These calculated values have been blurred a little, so none is exact.

Based on approximate HSE, the binding energy (positive means attraction) for Fermi energy at the valence band edge for C on O's site next to interstitial Cu in alpha-quartz SiO2 (P3221) (remark: C_O–Cu_i(+3) may not be converged; the host may rearrange around C_O–Cu_i(+3)) is estimated at about -2.51 eV.
The VBM of AlP relative to LaAlO₃ for an AlP (110) (F-43m)/LaAlO₃ (110) (Pm-3m) junction, according to approximate r2SCAN+rVV10 with HSE06 band edges, is 2.89 eV.
In approximate r2SCAN+rVV10 with HSE06 band edges, the CBM of ZrSeS relative to Mo₀.₂₅W₀.₇₅Se₂ associated with ZrSeS on Mo0.25W0.75Se2 is about -1.0 eV.
This section concerns the Hg₀.₄₃₇₅Zn₀.₅₆₂₅Te–MgTe heterointerface, coherently strained to (110)-oriented CdTe, whose VBM of Hg₀.₄₃₇₅Zn₀.₅₆₂₅Te relative to MgTe in approximate HSE06 with spin–orbit coupling is 0.86 eV.
According to approximate r2SCAN+rVV10 with HSE06 band edges, the VBM of Si₂CN₄ relative to SiO₂ for a Si₂CN₄ (100) (Aea2)/SiO₂ (100) (P4₁2₁2) junction equals about 2.23 eV.
This section concerns Ba at the Zr position (Ba_Zr) in m-ZrO₂ (remark: the host may rearrange around Ba_Zr(0)), whose E(2−/0) - E_VBM in approximate HSE is about 1.7 eV.
The binding energy (positive means attraction) for neutral defects obtained with approximate HSE for the O-B pair (O_N–B_N) in h-BN is about 3.06 eV.
If you need the VBM of RuAl₂ relative to PtF₄ for Fddd RuAl2(001) on Fdd2 PtF4(010), approximate r2SCAN+rVV10 with HSE06 band edges gives about 2.62 eV.
In the approximate r2SCAN+rVV10 with HSE06 band edges description of BiTeCl on WSe2 (remark: unreliable, as it has next to no gap; this method failed a lab check: barrier for holes), the VBM of WSe₂ relative to BiTeCl is about 1.4 eV.
System: the indium dopant replacing silicon at site 4 of atomic plane 2 (coordinated by 4 Si) at the interface between silicon and amorphous Ti₀.₅₀Si₀.₅₀, sample 24; functional: approximate HSE06 with spin–orbit coupling; change in electron Schottky barrier height: 0.51 eV.
With the approximate r2SCAN+rVV10 with HSE06 band edges functional, the VBM of In₂Se₃-tet relative to LaOBr for monolayer LaOBr stacked on monolayer In2Se3-tet (remark: this method failed a lab check: barrier for holes) works out to 2.69 eV.
Our approximate r2SCAN+rVV10 estimate of the W_sep for SrCaSi (100) (Pnma)/BaO₂ (110) (I4/mmm) is about 1.0 J/m².
For the vacancy-F pair (V_O–F_O) in monoclinic ZrO₂ (P2₁/c), approximate PBE0 gives the E(−/0) - E_VBM as 5.37 eV.
Modelling diffusion of Al-site Sn via Al vacancies in fcc Al with approximate r²SCAN, one finds that the energy of the highest-lying transition state in which the impurity atom moves is about 0.2 eV.
For the Sc-Al pair (Sc_Zr–Al_Zr) in monoclinic ZrO₂ (remark: the host may rearrange around Al_Zr–Sc_Zr(0)), the binding energy (positive means attraction) for neutral defects expected from approximate HSE is 1.24 eV.
